Estimates from a network trained on simulations for possibly hypothetical materials.

When orthorhombic SiCl2F2 [Fdd2, No. 43] is calculated with ML-r²SCAN+rVV10, the hole mass is 10 m_e.